Rough figures, taken from calculations and perturbed at random

| formula | space group | case | method | remark | result |
|---|---|---|---|---|---|
| monoclinic hafnium(IV) oxide | No. 14 | complex formed by substitutional W on the Hf site and substitutional C on the O site (WHf–CO) | approximate HSE06 | the host may rearrange around C_O–W_Hf(+7); C_O–W_Hf(+7) may not be converged; C_O–W_Hf(+5) has rearranged away from the named sites; C_O–W_Hf can rearrange into a lower defect | trap level E_t − E_v (+7/+5) 1.24 eV |
| zinc-blende InP | F-43m | interstitial H next to interstitial H | approximate HSE06 | - | E_bind (H_{i}^-1 + H_{i}^+1 → (H_{i}-H_{i})^0, > 0 is attractive) 1.65 eV |
| β-Ga2O3 | C2/m | Ti on Ga's site next to interstitial O | approximate HSE06 | - | trap level E_t − E_v (+1/−1) 3.62 eV |
| monoclinic HfZrO4 (hafnium zirconate) | No. 7 | complex formed by substitutional W on the Hf site and substitutional Al on the Zr site (WHf–AlZr), ordered alloy phase | approximate HSE06 | - | E_bind (neutral defects, > 0 is attractive) 2.46 eV |